Estimates from a network trained on simulations for possibly hypothetical materials

ML-RPBE gives the (013) surface of CaMn2C2 (Fddd) a ΔE_O (RPBE) of -1.49 eV.

ML-RPBE gives a (001)-oriented Nb6S surface (No. 2) a ΔE_S (RPBE) of -3.19 eV.

ML-r2SCAN predicts that a (10-2)-oriented Hf7Ni4SbAs6 surface (No. 10) has a ΔE_OOH* (r2SCAN) of 2.02 eV.

ML-RPBE gives a (110)-oriented Yb4Ni2C5 surface (No. 25) a ΔE_O (RPBE) of -1.46 eV.

ML-r2SCAN predicts that the (110) surface of ReFe3 (Ia-3d) has a r²SCAN adsorption energy of F of -1.31 eV.

ML-r2SCAN gives the (114) surface of Sc2FeAl4Si2 (I4/mmm) a r²SCAN adsorption energy of H of -0.63 eV.

ML-RPBE predicts that a (041)-oriented MgPdSn2 surface (No. 63) has a ΔE_C (RPBE) of 3.82 eV.

ML-RPBE predicts that a (0001)-oriented HfTi2C2Bi surface (No. 194) has a ΔE_O (RPBE) of -1.95 eV.

ML-r2SCAN gives a (312)-oriented Sc7PS5 surface (No. 63) a ΔE_H2O* (r2SCAN) of -1.30 eV.

an ML model of the study of adsorption in HSE06 (starting from r²SCAN's structures) predicts that a (101)-oriented LaPtSn surface (No. 62) has a CO adsorption energy (HSE06) of -1.31 eV.

ML-RPBE gives a (10-12)-oriented ordered Ge0.25Si0.75C surface (No. 156) a ΔE_N (RPBE) of 0.08 eV.

an ML model of the study of adsorption in HSE06+D4 (starting from r²SCAN's structures) gives a (0001)-oriented BiAl6S8 surface (No. 148) a HSE06-D4 adsorption energy of CO of -0.51 eV.

ML-RPBE predicts that a (111)-oriented MgRa2O3 surface (No. 9) has a ΔE_H (RPBE) of -0.13 eV.

ML-RPBE gives a (100)-oriented ordered Sc0.5In4Ga1.5Ni13PtN4 surface (No. 6) a RPBE-calculated adsorption energy E_ads for CO of -1.29 eV.

an ML model of the study of adsorption in HSE06+D4 (starting from r²SCAN's structures) predicts that a (010)-oriented ordered BeSn0.5Ge0.5N2 surface (No. 31) has a HSE06-D4 adsorption energy of CO of -0.92 eV.

ML-RPBE predicts that the (011) surface of Hf3CuC (Cmcm) has a ΔE_H (RPBE) of -1.01 eV.